amorphous (La$_2$O$_3$)$_{0.342}$(HfO$_2$)$_{0.617}$(SiO$_2$)$_{0.04}$ by ML-DFT-r2SCAN (remark: a learned potential made the glass) => zero-frequency dielectric constant 22
amorphous (Al$_2$O$_3$)$_{0.46}$(TiO$_2$)$_{0.54}$ by ML-DFT-r2SCAN (remark: a learned potential made the glass) => zero-frequency dielectric constant 15
amorphous (B$_2$O$_3$)$_{0.361}$(ZnO)$_{0.327}$(GeO$_2$)$_{0.313}$ by ML-DFT-r2SCAN (remark: a learned potential made the glass) => zero-frequency dielectric constant 6.4
amorphous Al$_{0.47}$Ba$_{0.24}$Si$_{0.19}$B$_{0.1}$O$_{0.832}$N$_{0.429}$ by ML-DFT-r2SCAN (remark: a learned potential made the glass) => zero-frequency dielectric constant 10
amorphous Hf60Ca35Ti5 oxide by ML-DFT-r2SCAN (remark: a learned potential made the glass) => zero-frequency dielectric constant 17
amorphous (La$_2$O$_3$)$_{0.311}$(ZrO$_2$)$_{0.485}$(Nb$_2$O$_5$)$_{0.205}$ by ML-DFT-r2SCAN (remark: a learned potential made the glass) => zero-frequency dielectric constant 24
amorphous La58B42 oxynitride with 84% N by ML-DFT-r2SCAN (remark: a learned potential made the glass) => zero-frequency dielectric constant 22
amorphous Nb$_7$As$_{15}$S$_{78}$ (at.%) by ML-DFT-r2SCAN (remark: a learned potential made the glass) => zero-frequency dielectric constant 7.4